Ba3RhSe5 (space group P4/mbm, tetragonal) was studied in ML-PBEsol + spin-orbit coupling, where its ρ(300 K) equals 158 μΩ cm.